Estimated by a model fitted to DFT

ML-estimated HSE06 gives a chlorine atom occupying an oxygen site next to interstitial nitrogen in wurtzite ZnO in P63mc a neutral binding energy of 1.32 eV.
ML-predicted HSE06 gives Fe_i^+1 in rutile GeO2 a migration barrier of 0.36 eV.